Estimated by a model fitted to DFT

Q: What does ML-estimated HSE06 give for P on N's site next to Ti on Si's site in Si2N2O (Cmc21)?
A: The E_bind (neutral pair from neutral constituents, positive means attraction) is 0.21 eV.

Q: What does surrogate HSE06 give for Al_In-Na_In in indium gallium zinc oxide (InGaZnO4) (P2/m) (long-range-ordered alloy)?
A: The E_bind (Al_In (q = 0) + Na_In (q = 0) -> (Al_In-Na_In) (q = 0), positive means attraction) is 0.45 eV.

Q: What does ML-HSE06 give for Pt_Ge-Sn_Si in zinc-blende Si0.5Ge0.5 (F-43m) (long-range-ordered alloy)?
A: The E_bind (Pt_Ge (q = -1) + Sn_Si (q = 0) -> (Pt_Ge-Sn_Si) (q = -1), positive means attraction) is 0.28 eV.

Q: What does surrogate HSE06 give for Cu_Ga-Fe_i in cubic gallium monoarsenide?
A: The E_bind (Cu_Ga (q = -1) + Fe_i (q = +1) -> (Cu_Ga-Fe_i) (q = 0), positive means attraction) is 0.8 eV.

Task: estimate the ML-estimated HSE06 result for Sn_Zr-F_i in monoclinic zirconium(IV) oxide (remark: shallow levels aren't counted).
Answer: (1-/0) defect level above the top of the valence band 1.27 eV

Task: estimate the surrogate HSE06 result for Mn on Hf's site next to Zr on Hf's site in monoclinic HfO2 (P21/c).
Answer: E_bind (Mn_Hf (q = +1) + Zr_Hf (q = 0) -> (Mn_Hf-Zr_Hf) (q = +1), positive means attraction) 0.03 eV

Q: What does surrogate r2SCAN give for Sb hopping between interstitial positions in zirconium(IV) silicate (ZrSiO4) (I41/amd) (zircon-type, singly positive)?
A: The migration barrier is 0.61 eV.

Q: What does ML-HSE06 give for Ca_B-N_B in h-boron nitride (remark: shallow levels aren't counted)?
A: The (1+/2+) defect level above the top of the valence band is 0.37 eV.

Q: What does estimated HSE06 give for C_i-Co_i in cubic zinc monoselenide?
A: The E_bind (E_F at the CBM, positive means attraction) is 1.23 eV.

Task: estimate the ML-HSE06 result for Mg on Ga's site next to Se on As's site in CuAu-I ordered InGaAs2 (P-4m2) (an ordered alloy).
Answer: E_bind (Mg_Ga (q = -1) + Se_As (q = +1) -> (Mg_Ga-Se_As) (q = 0), positive means attraction) 0.61 eV

Q: What does surrogate HSE06 give for an O substitutional next to vanadium at an interstitial site in carbon (C) (Fd-3m) (remark: shallow levels aren't counted)?
A: The (1+/2+) defect level above the top of the valence band is 0.21 eV.

Task: estimate the estimated r2SCAN result for I hopping between interstitial positions in titanium(IV) oxide (TiO2) (P42/mnm) (rutile, singly positive).
Answer: migration barrier 1.1 eV

Q: What does surrogate HSE06 give for As_N-P_N in wurtzite aluminium nitride?
A: The E_bind (As_N (q = 0) + P_N (q = 0) -> (As_N-P_N) (q = 0), positive means attraction) is 0 eV.

Task: estimate the ML-HSE06 result for As_Te-I_Te in sphalerite-type cadmium(II) telluride.
Answer: E_bind (E_F at the VBM, positive means attraction) -0.01 eV

Task: estimate the estimated HSE06 result for In hopping between interstitial positions in carborundum (SiC) (P63mc) (4H, singly positive).
Answer: migration barrier 2.28 eV

Task: estimate the estimated r2SCAN result for Cr migration by the interstitial mechanism in WSe2 (P63/mmc) (bulk 2H, charge +3).
Answer: migration barrier 1.4 eV